{"compound": "MgO/Al0.6875Ga0.3125N on Al0.625Ga0.375N(0001)", "method": "ML-HSE06 with spin–orbit coupling", "remark": "this method failed a lab check", "electron barrier from the first layer into the second [eV]": -0.21}
{"compound": "triclinic AlAg5Pb4", "space_group": "P-1, no. 2", "system": "(001) slab", "method": "ML-r²SCAN", "surface energy [J/m2]": 0.44}
{"compound": "orthorhombic Sb4Se3O3", "space_group": "Pmc21, no. 26", "system": "point defect H_i", "method": "an ML model of the study of a defect (r2SCAN+rVV10, against HSE06's band edges)", "remark": "further charges may be stable", "defect's formation energy in mid-gap, under the growth that favours it [eV]": 0.59}
{"compound": "Mn5Si2O10", "space_group": "P21/c", "method": "ML-r2SCAN+U", "remark": "without LO-TO splitting", "highest zone-center phonon frequency [cm-1]": 1001}
{"compound": "rhombohedral InMo2N3", "space_group": "R3m, no. 160", "system": "(01-15) slab", "method": "ML-r²SCAN", "work function [eV]": 4.12}
{"compound": "orthorhombic Tb2GaTe", "space_group": "Cmcm, no. 63", "system": "(010) slab", "method": "ML-r²SCAN", "surface energy [J/m2]": 0.31}
{"compound": "tetragonal K3Zr3GaRh4Au2", "space_group": "P4/nmm, no. 129", "method": "ML-r²SCAN", "plasma frequency [eV]": 2.52}
{"compound": "orthorhombic vanadium(V) oxide (V2O5)", "space_group": "Fdd2, no. 43", "method": "an ML model of a calculation of effective masses (r2SCAN on HSE06's structure, without spin-orbit coupling)", "mean hole mass [mₑ]": 8.5}